According to ML-r²SCAN+rVV10, LiSrAs (space group Pnma) has a Debye characteristic temperature from the first moment of the phonon spectrum of 352 K.
At the ML-r2SCAN level, cadmium selenogallate (CdGa2Se4) (space group I-4, #82) shows a Debye characteristic temperature from the first moment of the phonon spectrum of 289 K.